According to ML-HSE06, Sr2YCd2LuO7 [Cm, #8] has an estimated band gap of 3.27 eV.
At the ML-r2SCAN and r2SCAN+rVV10 level, ordered CaSe0.75S0.25 [P-1, #2] shows a static dielectric constant of 11.1.
At the ML-r2SCAN+rVV10 with HSE06 band edges level, Pm-3m CoGa(110) on Fd-3m Mg2Ta2O7(110) (remark: this method failed a lab check) shows an electron barrier of 1.53 eV.
According to ML-r2SCAN, Li2CdGe (1 1 0) [Fm-3m, #225] has a surface energy of 0.58 J/m².
At the ML-r2SCAN level, Y3Ga5O12 [Ia-3d, #230] shows a hole mass of 5.6 m_e.
At the ML-r2SCAN level, Ti3Mo [Immm, #71] shows a shear modulus of 50 GPa.
According to ML-r2SCAN, glassy Ti0.57Mg0.36Pb0.07O1.57 (remark: a learned potential made the glass) has a static dielectric constant of 22.7.
At the ML-r2SCAN+rVV10 level, amorphous Si42B35Sr23 oxide (remark: a learned potential made the glass) shows a formation energy of -2.93 eV/atom.
According to ML-r2SCAN+rVV10, Cs3SbSe3 (1 0 0) [P213, #198] has an ionization potential of 3.77 eV.
According to ML-r2SCAN, NaGaSnO4 (0 0 1) [P21/c, #14] has an ionization potential of 5.54 eV.
According to ML-HSE06, ZrTeS [P3m1, #156] has an estimated band gap of 0.21 eV.
At the ML-PBEsol level, the (0001) surface of GaPd5 [P6/mmm] shows a work function of 5.13 eV.